A fitted model's guesses for possibly hypothetical materials (not calculations):

At the ML-r2SCAN meta-GGA level, a NbCd₂In(0 2 1) slab [No. 63] shows a surface energy of 0.96 J/m².

According to ML-r2SCAN meta-GGA, a RbGaSnF₆(011̄2) slab [No. 143] has a surface energy of 0.30 J/m².

According to ML-r2SCAN meta-GGA, the (111) surface of MnFe4SiB2 [I4/mcm] has a surface energy of 2.49 J/m².

At the ML-r2SCAN meta-GGA level, the (010) surface of Ra4V4Cl11 [C2/m] shows a surface energy of 0.26 J/m².

According to ML-DFT (PBEsol), a W₂Mo₂C₃(202̄1) slab [No. 194] has a surface energy of 3.48 J/m².

At the ML-r2SCAN+rVV10 level, a HgIn₂Te₂(1 0 2) slab [No. 11] shows a surface energy of 0.36 J/m².

According to ML-r2SCAN+rVV10, an Ag₃BiTe₄(4 0 1̄) slab [No. 12] has a surface energy of 0.46 J/m².

At the ML-r2SCAN meta-GGA level, the (101) surface of GeUO4 [I41md] shows a surface energy of 0.65 J/m².

At the ML-r2SCAN+rVV10 level, a CaOsSi(0 0 1) slab [No. 129] shows a surface energy of 0.49 J/m².

At the ML-r2SCAN+rVV10 level, a Pd₂ZrO₆(1 1 0) slab [No. 136] shows a surface energy of 1.43 J/m².

At the ML-r2SCAN meta-GGA level, a Rh₅IrPt₆(0 0 1) slab [No. 71] shows a surface energy of 2.24 J/m².

According to ML-r2SCAN+rVV10, a C₂₈H₃₄N₄O₄(1 1 1) slab [No. 2] has a surface energy of 0.13 J/m².

At the ML-r2SCAN+rVV10 level, a Lu₂CuPTe₄(3 1 2) slab [No. 82] shows a surface energy of 0.45 J/m².

At the ML-r2SCAN meta-GGA level, a Sr₄AlGe₃(112̄3) slab [No. 146] shows a surface energy of 0.65 J/m².

At the ML-r2SCAN meta-GGA level, the (11-1) surface of Y2Zr4Sc3Sn6 [Cm] shows a surface energy of 1.34 J/m².

According to ML-DFT (PBEsol), a SrGa₃Al(1 1 0) slab [No. 107] has a surface energy of 0.87 J/m².

According to ML-r2SCAN meta-GGA, a Ca₃Co₂Ni₄P₆(0 1 1) slab [No. 1] has a surface energy of 1.01 J/m².

At the ML-r2SCAN meta-GGA level, an YScNi₂Sb₂(2 0 1̄) slab [No. 4] shows a surface energy of 1.42 J/m².

At the ML-DFT (PBEsol) level, a Li₂HfIn(1 1 0) slab [No. 216] shows a surface energy of 1.09 J/m².

At the ML-r2SCAN meta-GGA level, a Sc₃PdSi₃(1 1 3) slab [No. 62] shows a surface energy of 1.58 J/m².

According to ML-r2SCAN+rVV10, the (101) surface of LaTlOS2 [Pnma] has a surface energy of 0.60 J/m².

According to ML-r2SCAN+rVV10, a Pd₃F₄(2 0 1̄) slab [No. 12] has a surface energy of 0.51 J/m².

According to ML-r2SCAN+rVV10, a CsF(2 0 1) slab [No. 57] has a surface energy of 0.33 J/m².

According to ML-r2SCAN+rVV10, the (100) surface of C12H11ClN2O [P21] has a surface energy of 0.10 J/m².